Values estimated by a neural network for materials that may not exist (not calculations):

ML-r2SCAN+rVV10 predicts that Ca₂Si₂Se₅ in Cc has a m_e* of 0.94 mₑ.

ML-DFT-r2SCAN gives AlAs₃O₉ in Cc a m_e* of 0.53 mₑ.

ML-r2SCAN+U gives CuMgGe2O6 in C2/c a m_e* of 11.7 mₑ.

ML-DFT-r2SCAN gives K4CaP6O18 in C2/c a m_e* of 0.55 mₑ.

ML-DFT-r2SCAN gives CuCaBaF₇ in P2₁/c a m_e* of 32 mₑ.

ML-DFT-r2SCAN predicts that CsPN₂ in C2/c has a m_e* of 0.49 mₑ.

ML-DFT-r2SCAN gives CeScS3 in Pnma a m_e* of 2.00 mₑ.

ML-r2SCAN+U predicts that TaLaSr₂F₆ in C2/m has a m_e* of 0.98 mₑ.

ML-r2SCAN+U predicts that U₄Cs₃Fr₃O₁₀F₄ in R-3m has a m_e* of 5.3 mₑ.

ML-r2SCAN+rVV10 gives Sr₄Cs₂Te₅ in P-3m1 a m_e* of 0.45 mₑ.

ML-r2SCAN+U gives V₂NiMg₂O₈ in C2/c a m_e* of 9.0 mₑ.

ML-r2SCAN+U+rVV10 gives CoPt₂AgF₈ in P1 a m_e* of 4.5 mₑ.

ML-DFT-r2SCAN predicts that GaNaSiO₄ in P2₁3 has a m_e* of 0.47 mₑ.

ML-HSE06 with spin-orbit coupling where it matters, over all directions predicts that Be₄RbK₃P₄ in C2/c has a m_e* of 0.79 mₑ.

ML-r2SCAN+rVV10 gives Ge₁₇H₁₅CuOS in P4/mmm a m_e* of 0.38 mₑ.

ML-DFT-r2SCAN gives LuAl6O9(OH)3 in R3c a m_e* of 0.44 mₑ.

ML-r2SCAN+rVV10 predicts that HfMg₂O₄ in Pmn2₁ has a m_e* of 0.63 mₑ.

ML-DFT-r2SCAN predicts that Cd₃Ce₃Sb₂As₄O₂₄ in I-4m2 has a m_e* of 46 mₑ.

ML-r2SCAN+rVV10 gives Mg4Al4Ga2Se3S10 in P-3m1 a m_e* of 0.30 mₑ.

ML-DFT-r2SCAN predicts that C₁₄H₁₈N₂O₄S in P-1 has a m_e* of 8.2 mₑ.

ML-r2SCAN+rVV10 gives Zn₂HgK₂Br₆ in P-1 a m_e* of 0.92 mₑ.

ML-DFT-r2SCAN predicts that Pu₃NaRb₄O₁₂ in Im-3m has a m_e* of 2.9 mₑ.

ML-r2SCAN+rVV10 predicts that Sr2PbI6 in C2/m has a m_e* of 0.64 mₑ.

ML-r2SCAN+rVV10 gives CaTe₂ in P4bm a m_e* of 0.39 mₑ.